ML estimates for known or invented materials

ML-r²SCAN run on ZrO₂/AuLa interface (remark: a learned potential made the glass; this method failed a lab check) finished: Φm,eff = 3.6 eV